Estimates, from a fitted model

Columns: ML-estimated highest phonon frequency [cm⁻¹]; ML-estimated room-temperature thermal conductivity [W/mK]; ML-estimated heat of formation [eV/atom]; ML-estimated characteristic Debye temperature [kelvin]; ML-estimated shear modulus [gigapascals]
Eu1.86Zn0.14SiO4 850 2.90 -3.3 376 46.1
CsNb5O13 983 1.87 -2.8 393 50
GaSb0.96Bi0.04 226 14.4 -0.21 264 32.6
Li2.4Zn0.6SbO4 704 2.52 -2.0 512 59
molybdenum tungsten oxide Mo0.23W0.77O2 764 12.6 -2.1 474 107
Na3Cd5Si2P7 452 1.95 -0.39 288 25.5
NaPdBrO 617 2.95 -1.1 201 13.9
Cd3Ge2Te6 234 0.87 -0.31 154 13.6
LaCrS1.4Se0.6O 541 2.10 -2.2 322 45.6
ScCu2SbO6 764 4.66 -1.9 485 68
magnesium cadmium telluride Mg0.9Cd0.1Te 281 2.86 -1.0 191 12.4
aluminum chromium oxide Al0.04Cr1.96O3 684 12.3 -2.4 717 124
EuAl3(LaO3)4 755 3.88 -3.7 485 87
Sr2H6Fe 1742 3.04 -0.55 430 36.8
LiBr0.3Cl0.7 228 1.75 -2.0 344 19.6
SeN3Cl5O4 1393 1.21 -0.13 171 5.2
As0.92Bi0.08 [R-3m, No. 166] 243 2.65 -0.02 251 30.4
K4MgP2 406 1.50 -0.53 228 8.1
Sr3Si6N2O12 [P-3, No. 147] 1138 2.40 -3.0 531 53
SrAlBiO4 826 1.67 -2.6 336 40.5
SrSi3SnO9 1099 2.71 -3.0 540 56
silver cadmium tin telluride Ag2CdSnTe4 184 1.03 -0.23 156 13.5
lithium tetraselenophosphate 484 1.76 -0.9 209 9.5
magnesium iron oxide Mg0.04Fe0.96O 442 5.3 -1.5 464 53